These calculated values have been blurred a little, so none is exact

formula; space group; system; method; remark; result
monoclinic HfO4Zr; Pc, #7; Sc–Y defect pair (Sc_{Hf}–Y_{Zr}), ordered alloy structure; approximate HSE06; "the host may rearrange around Sc_Hf–Y_Zr(+1); the host may rearrange around Sc_Hf(+1)"; binding energy of the complex (positive if bound) for Sc_{Hf}^{+} + Y_{Zr}^{0} → (Sc_{Hf}-Y_{Zr})^{+} 0.68 eV
c-Si; -; In–F defect pair (In_{Si}–F_{i}); approximate HSE06; -; binding energy of the complex (positive if bound) for In_{Si}^{-} + F_{i}^{+} → (In_{Si}-F_{i})^{0} 0.69 eV
corundum (Al2O3); -; C–F defect pair (C_{Al}–F_{O}); approximate HSE06; C_Al–F_O can rearrange into a lower defect; transition level ε(+/0) measured from the VBM 4.57 eV
4H-CSi; -; B–C defect pair (B_{Si}–C_{Si}); approximate HSE06; -; binding energy of the complex (positive if bound) for B_{Si}^{0} + C_{Si}^{0} + h⁺ → (B_{Si}-C_{Si})^{+} 0.67 eV
monoclinic HfO2; P21/c; N on O's site next to interstitial Cu; approximate HSE06; "the host may rearrange around N_O–Cu_i(+6); N_O–Cu_i(+6) may not be converged"; binding energy of the complex (positive if bound) for N_{O}^{4+} + Cu_{i}^{2+} → (N_{O}-Cu_{i})^{6+} -1.47 eV
wurtzite AlN; P6_3mc, #186; Mg–Zr defect pair (Mg_{Al}–Zr_{Al}); approximate HSE06; -; binding energy of the complex (positive if bound) for Mg_{Al}^{0} + Zr_{Al}^{+} → (Mg_{Al}-Zr_{Al})^{+} 0.52 eV
h-BN; P63/mmc; O on N's site next to a vacancy of B; approximate HSE06; v_B can rearrange into a lower defect; binding energy of the complex (positive if bound) for O_{N}^{+} + v_{B}^{2-} → (O_{N}-v_{B})^{-} 4.62 eV
beta-Ga2O3; C2/m, #12; Fe–Zn defect pair (Fe_{Ga}–Zn_{Ga}); approximate HSE06; -; binding energy of the complex (positive if bound) for Fermi level at the host's own trapped hole's level 0.05 eV